Estimates, from a fitted model

# ML-estimated thermal conductivity k [W/(m K)]; ML-estimated modulus of compression [GPa]; ML-estimated volume per atom [Å^3]
RuW2O8 = 4.72 113 13.86
Ca3Ga2P4 (C2/c) = 3.09 60 22.4
SBr2O6 = 2.05 14.9 16.53
Ti1.02Mn0.1Fe0.98Sb0.9 = 8.4 118 17.00
Tm2Pb2S2O13 = 2.67 106 12.92
PrCuBi2 = 18.8 67 25.4
Zn0.95Cd0.05S = 9.4 76 20.1
Ba5Re2H24 = 1.98 28.9 12.35
SrTi0.1Si0.9O3 = 2.57 92 13.86
CrSCl = 6.5 20.0 20.0
Ba2Nb6Se2O21 (C2/m) = 1.47 91 14.65
YSbRh (F-43m) = 10.2 113 20.9
TiTe3 = 6.7 40.8 26.4
Ag3SbS4 = 0.487 41.0 23.6
KSe = 1.10 18.3 35.3
Ca5Bi3 = 1.46 38.9 32.2